Estimated by a model fitted to DFT

With ML-estimated r2SCAN+rVV10, we obtain for orthorhombic BaSiN2(010) covered by tetragonal Hf5Te4(110) (remark: this method failed a lab check: work of separation) a W_sep of 0.38 J m⁻².

With ML-estimated r2SCAN+rVV10, we obtain for Fm-3m LaSe(100) on I-42d CdSiAs2(101) (remark: this method failed a lab check: work of separation) a W_sep of 0.97 J m⁻².

With ML-estimated r2SCAN+rVV10, we obtain for tetragonal BaTiO3(110) covered by tetragonal WSi2(110) (remark: this method failed a lab check: work of separation) a W_sep of 1.9 J m⁻².

Calculations on hexagonal LaGa2(0001) covered by A15 Nb3Au(111) with ML-estimated r2SCAN+rVV10 yield a W_sep of 3.93 J m⁻².

With ML-estimated r2SCAN+rVV10, we obtain for the Nb(110)/TiSi(110) interface (remark: this method has passed no lab check, and failed one on pairs that react) a W_sep of 3.46 J m⁻².

With ML-estimated r2SCAN+rVV10, we obtain for the RuAl(110)/MgF2(110) interface (remark: this method failed a lab check: a work of adhesion's change between two substrates) a W_sep of 0.62 J m⁻².

Calculations on hexagonal MnTe(0001) covered by body-centered cubic Mo(100) with ML-estimated r2SCAN+rVV10 (remark: this method failed a lab check: work of separation) yield a W_sep of 2.08 J m⁻².

With ML-estimated r2SCAN+rVV10, we obtain for the Al3Sc(111)/TaN-ended Ta2N(10−11) interface (remark: this method has passed no lab check, and failed one on pairs that react) a W_sep of 2.52 J m⁻².

With ML-estimated r2SCAN+rVV10, we obtain for I41md NbP(103) on I4/mmm In(101) a W_sep of 1.43 J m⁻².

Calculations on B32 LiGa(110) covered by hexagonal YGa2(0001) with ML-estimated r2SCAN+rVV10 yield a W_sep of 1.82 J m⁻².

Calculations on P63/mmc Nb2AlC(0001) on P63/mmc Ti2AlC(0001) with ML-estimated r2SCAN+rVV10 yield a W_sep of 5.32 J m⁻².

Calculations on stannite-type Cu2CdGeTe4(001) covered by cubic Pd3Sn(100) with ML-estimated r2SCAN+rVV10 (remark: this method failed a lab check: work of separation) yield a W_sep of 2.03 J m⁻².

Calculations on tetragonal CuInS2(110) covered by CsCl-type TiTc(100) with ML-estimated r2SCAN+rVV10 (remark: this method failed a lab check: work of separation) yield a W_sep of 2.68 J m⁻².

With ML-estimated r2SCAN+rVV10, we obtain for hexagonal TiSe(10-10) covered by cubic SrHg(111) a W_sep of 1.11 J m⁻².

Calculations on fcc Cu(100) covered by orthorhombic ScGe(010) with ML-estimated r2SCAN+rVV10 yield a W_sep of 2.32 J m⁻².

Calculations on cubic NbC(100) covered by ζ-Fe2N-type W2C(010) with ML-estimated r2SCAN+rVV10 yield a W_sep of 3.4 J m⁻².